Neural-network predictions for real and hypothetical materials (not first-principles results).

We ran ML-r2SCAN+rVV10 on Pa-3 SrN2O6(111) on P63/mmc Lu(0001) (remark: this method failed a lab check) and found that its separation work is 5.4 J m-2.